Surrogate-model predictions

With ML-r2SCAN+rVV10, we obtain for P63/mmc Ti2AlC(0001) on P21/m TaSe3(10-1) a work of separation (WoS) of 2.71 J/m^2.
Calculations on orthorhombic PtSi (100) covered by hexagonal VB2 (10-12) with ML-r2SCAN+rVV10 yield a work of separation (WoS) of 4.02 J/m^2.
With ML-r2SCAN+rVV10, we obtain for cubic LaCd (100) covered by cubic Cr3Si (100) a work of separation (WoS) of 3.05 J/m^2.
Calculations on Zn (0001)/RuO2 (100) with ML-r2SCAN+rVV10 (remark: this method has passed no lab check, and failed one on pairs that react) yield an interfacial cleavage energy of 1.63 J/m^2.
Calculations on cubic TiIr3 (100) covered by cubic K (100) with ML-r2SCAN+rVV10 yield a work of separation (WoS) of 1.55 J/m^2.
With ML-r2SCAN+rVV10, we obtain for cubic Nb3Te (111) covered by hexagonal AuSn (0001) a work of separation (WoS) of 3.4 J/m^2.
With ML-r2SCAN+rVV10, we obtain for orthorhombic CsCuO (100) covered by rhombohedral InBO3 (10-11) a work of separation (WoS) of 1.31 J/m^2.
With ML-r2SCAN+rVV10, we obtain for cubic Rb2Te (110) covered by hexagonal TaB2 (10-11) (remark: this method failed a lab check: work of separation) a work of separation (WoS) of 0.66 J/m^2.
With ML-r2SCAN+rVV10, we obtain for cubic Pr2O3 (110) covered by tetragonal Si3Ge (112) [diamond structure (110)] a work of separation (WoS) of 1.98 J/m^2.
Calculations on tetragonal CuAlTe2 (110) covered by cubic ZnTe (110) with ML-r2SCAN+rVV10 yield a work of separation (WoS) of 0.95 J/m^2.
With ML-r2SCAN+rVV10, we obtain for Pm-3n Nb3Te(111) on Fm-3m YH2(111) a work of separation (WoS) of 2.06 J/m^2.
With ML-r2SCAN+rVV10, we obtain for cubic GaAs (100) covered by tetragonal TiAl (110) (remark: this method failed a lab check: work of separation) a work of separation (WoS) of 2.43 J/m^2.
Calculations on orthorhombic CsS (011) covered by cubic ScAl3 (110) with ML-r2SCAN+rVV10 (remark: this method failed a lab check: work of separation) yield a work of separation (WoS) of 0.93 J/m^2.
Calculations on rhombohedral RbIO3 (11-20) covered by cubic LaRu2 (110) with ML-r2SCAN+rVV10 (remark: this method failed a lab check: work of separation) yield a work of separation (WoS) of 3.01 J/m^2.
Calculations on TiAl (101)/B-terminated MgB2 (0001) with ML-r2SCAN+rVV10 (remark: this method has passed no lab check, and failed one on pairs that react) yield an interfacial cleavage energy of 5.44 J/m^2.
Calculations on Cmcm TiSi2(010) on Fd-3m MgAl2O4(100) with ML-r2SCAN+rVV10 (remark: this method failed a lab check: work of separation) yield a work of separation (WoS) of 2.17 J/m^2.
With ML-r2SCAN+rVV10, we obtain for Ta (110)/CoSi (110) (remark: this method has passed no lab check, and failed one on pairs that react) an interfacial cleavage energy of 4.2 J/m^2.
With ML-r2SCAN+rVV10, we obtain for orthorhombic BaPbO3 (121) covered by cubic Ca3SnO (110) a work of separation (WoS) of 2.52 J/m^2.
With ML-r2SCAN+rVV10, we obtain for rhombohedral Sb2Te3 (0001) covered by cubic VRh3 (110) (remark: this method failed a lab check: work of separation) a work of separation (WoS) of 2.18 J/m^2.
With ML-r2SCAN+rVV10, we obtain for Pm-3m Ni3Ge(110) on I4/mmm TiAl3(001) a work of separation (WoS) of 4.69 J/m^2.
With ML-r2SCAN+rVV10, we obtain for hexagonal InN (0001)A covered by rhombohedral KYS2 (0001) a work of separation (WoS) of 0.36 J/m^2.
With ML-r2SCAN+rVV10, we obtain for NiAl (110)/ZnF2 (110) (remark: this method failed a lab check: a work of adhesion's change between two substrates) an interfacial cleavage energy of 0.84 J/m^2.
Calculations on Pm-3m ScPt3(110) on I4/mmm TiAl3(001) with ML-r2SCAN+rVV10 yield a work of separation (WoS) of 5.06 J/m^2.
With ML-r2SCAN+rVV10, we obtain for cubic Ti2C (110) covered by tetragonal Ti5Se4 (100) a work of separation (WoS) of 2.03 J/m^2.